ML estimates for possibly hypothetical materials (not calculations)

We ran ML-r2SCAN+rVV10 on monolayer BiOCl on Ru(11-20) and found that its unrelaxed work of separation is 0.9 J/m².

When the NbC(100)/GaSe monolayer contact is calculated with ML-r2SCAN+rVV10, the unrelaxed work of separation is 0.6 J/m².